Estimates, from a fitted model

Columns: ML-estimated electrical resistivity [μΩ cm]; ML-estimated atomic volume [Å³]; ML-estimated Debye temperature [K]; ML-estimated highest optical mode frequency [cm⁻¹]; ML-estimated enthalpy of formation [eV/at.]
titanium indium oxide (Ti2InO) 84, 14.5, 354, 470, -1.51
Lu-Sn-Os compound LuSn2Os3 142, 18.2, 276, 240, -0.21
platinum manganese oxide (PtMnO2) 10.3, 11.8, 362, 650, -1.38
CuIn2Se4 (Fd-3m) 128, 25, 193, 220, -0.54
CaP12Ru4 724, 15.2, 584, 500, -0.63
Mn-Al compound Mn2Al 58, 12.4, 576, 360, -0.20
barium samarium germanide (Ba0.5Sm0.5Ge5) 114, 22, 274, 240, -0.31
SmAlAs 96, 23, 293, 310, -1.03
SiGa2W2 86, 15.0, 352, 430, -0.13
lanthanum niobium antimonide (LaNbSb3) 74, 26, 234, 220, -0.77
tantalum niobium selenide (Ta0.92Nb0.08Se2) 238, 22, 202, 280, -0.91
Ti6Pt16Si7 332, 14.7, 252, 390, -0.89
scandium copper boride (ScCu4B) 22.4, 12.1, 380, 540, -0.24
LaAlC2 110, 15.3, 459, 960, -0.40
LuZnPt2 18.8, 17.1, 227, 190, -0.95
MnS8Se2Sn2Ta6 181, 19.7, 258, 400, -1.01
praseodymium iron boride (PrFe2B2) 71, 13.0, 442, 630, -0.37
terbium iron nickel boride (Tb3Fe0.2Ni12.8B2) 34.5, 12.8, 389, 470, -0.41
MnPd3B4 83, 10.1, 410, 720, -0.29
CeGe0.2Si1.8 65, 21, 348, 410, -0.69
NdGe3Re 135, 19.2, 263, 280, -0.51
Pr-Mn-Ni compound PrMnNi2 72, 16.9, 214, 250, -0.26
chromium iron antimonide (CrFeSb) 254, 16.0, 351, 280, -0.08
yttrium cobalt silicide (YCo6Si13) 122, 13.3, 637, 470, -0.45